Properties predicted by machine learning

| crystal | symmetry | theory | reflection dip wavelength λ_dip [nm] |
|---|---|---|---|
| strontium gallium gold germanide (Sr2GaAu3Ge4) | P-4m2, no. 115 | ML-r2SCAN meta-GGA | 565 |